# Learned estimates of DFT results for possibly hypothetical materials (not simulated directly)

| Crystal | Method | Remark | Estimated Tauc band gap [eV] |
|---|---|---|---|
| a-La0.75Ta0.25O1.75 | ML-r²SCAN with HSE06's shift | a learned potential made the glass; this method failed a lab check | 5.09 |
| amorphous Bi56Pd38Al6 oxide | ML-r²SCAN with HSE06's shift | a learned potential made the glass; this method failed a lab check | 3.10 |
| amorphous hafnium tungsten oxynitride (Hf0.85W0.15O0.86N0.86) | ML-r²SCAN with HSE06's shift | a learned potential made the glass; this method failed a lab check | 3.03 |
| amorphous Si51B49 oxynitride with 43% N | ML-r²SCAN with HSE06's shift | a learned potential made the glass; this method failed a lab check | 5.13 |